Machine-learning estimates for known or invented materials

crystal; space group; method; ωp,min [eV]
monoclinic Hf5N4Pb2; P21/c; ML-DFT-r2SCAN; 2.1
monoclinic Cu2SnTe3; Cc; ML-r2SCAN+rVV10; 0.5
monoclinic Co2Fe13; C2/m; ML-DFT-r2SCAN; 5.7
rhombohedral Nb3Sb2; R-3m; ML-DFT-r2SCAN; 2.7
PdTiZn4; I41/amd; ML-DFT-r2SCAN; 2.3
tetragonal Bi7PbSc12Te4; I-4; ML-DFT-r2SCAN; 2.0
Nb4V2Mo3; P-3m1; ML-DFT-r2SCAN; 5.2
monoclinic AuLaSi2; P21/m; ML-DFT-r2SCAN; 2.2
rhombohedral Ca2Ga2Zn15; R-3m; ML-DFT-r2SCAN; 4.3
orthorhombic Co4In11Ni8Sc4; Cmmm; ML-DFT-r2SCAN; 1.7
tetragonal Al4PdZr3; P4/mmm; ML-DFT-r2SCAN; 3.4
monoclinic Ba2Ga3InRh4; Cm; ML-DFT-r2SCAN; 2.2
UTiPd2; I4/mmm; ML-DFT-r2SCAN; 2.5
orthorhombic NPt2Si; Pbca; ML-DFT-r2SCAN; 1.9
tetragonal AuCMnY2; P4/mmm; ML-DFT-r2SCAN; 2.9
Ac6Ge2Bi3Te; C2/m; ML-r2SCAN+rVV10; 2.0
Ti6RhAl5; C2/m; ML-DFT-r2SCAN; 1.7
orthorhombic FeRhSi; Pnma; ML-DFT-r2SCAN; 2.9
MnPdCoSi2; I-4m2; ML-DFT-r2SCAN; 3.2
orthorhombic Rh5Si2Y; Immm; ML-DFT-r2SCAN; 3.5
trigonal FeO7Pt2Zn3; P3121; ML-DFT-r2SCAN; 0.2
orthorhombic AlPt5Rh6; Cmmm; ML-DFT-r2SCAN; 4.1
W5O2C5; Cm; ML-DFT-r2SCAN; 1.0
Zr5In3; Cmmm; ML-DFT-r2SCAN; 2.4